monoclinic NaGa₄Ag₃S₄O₄ (C2/c, monoclinic)
functional: ML-DFT-PBEsol
bulk modulus B_0: 59 GPa

tetragonal PaTa₂Co₃Os₉ (I4/mmm, tetragonal)
functional: ML-DFT (r2SCAN)
bulk modulus B_0: 306 GPa

Y2Ni9In (P63/mmc)
functional: ML-DFT (r2SCAN)
bulk modulus B_0: 152 GPa

Pd2GeSb (P21/m)
functional: ML-DFT (r2SCAN)
bulk modulus B_0: 119 GPa

B2O3 (P63/m)
functional: ML-DFT (r2SCAN)
bulk modulus B_0: 26 GPa

triclinic Sr₂SnGe₃(PO₄)₆ (P1̄, triclinic)
functional: ML-DFT (r2SCAN)
bulk modulus B_0: 76 GPa

Ca2Mo3O8 (P-1)
functional: ML-DFT (r2SCAN)
bulk modulus B_0: 129 GPa

rhombohedral Cs₈PbS₄Cl₄O (R3m, rhombohedral)
functional: ML-r2SCAN+rVV10
bulk modulus B_0: 16 GPa